* monoclinic FeTh$_2$Te$_5$ in #15: ML-HSE06 ε$_∞$ 12.3
* triclinic Si$_4$As$_2$PS$_6$ in #2: ML-r2SCAN ε$_∞$ 5.57
* monoclinic La$_8$Sc$_4$Sn$_9$Te$_{36}$ in #15: ML-HSE06 ε$_∞$ 10.7
* monoclinic RbSr(BH$_4$)$_3$ in #15: ML-r2SCAN electronic part of the relative permittivity at the r²SCAN level 2.35
* orthorhombic tantalum dioxyfluoride (TaO$_2$F) in #46: ML-HSE06 ε$_∞$ 3.74
* triclinic TlAgP$_2$O$_6$ in #2: ML-HSE06 ε$_∞$ 2.94
* C8H22I6N2Pb in P21/c: ML-r2SCAN electronic part of the relative permittivity at the r²SCAN level 3.89
* tetragonal BSbO$_4$ in #109: ML-HSE06 ε$_∞$ 3.67
* tetragonal K$_2$Sr$_2$FeGe$_3$O$_{10}$ in #85: ML-HSE06 ε$_∞$ 2.98
* triclinic Sc$_2$O$_2$(SeO$_3$) in #1: ML-r2SCAN ε$_∞$ 3.72
* orthorhombic Li$_5$NF$_2$ in #71: ML-r2SCAN ε$_∞$ 2.90
* rhombohedral PbGeTe$_2$ in #160: ML-r2SCAN ε$_∞$ 23.3
* rhombohedral Ba$_3$YRuO$_6$ in #167: ML-r2SCAN ε$_∞$ 4.96
* orthorhombic ordered Ba$_{0.75}$Sr$_{0.25}$IrO$_3$ in #43: ML-r²SCANh ε$_∞$ 7.54
* triclinic BaNdAgTe$_3$ in #1: ML-HSE06 ε$_∞$ 7.65
* tetragonal Cs$_2$Cd$_3$S$_4$ in #132: ML-HSE06 ε$_∞$ 4.40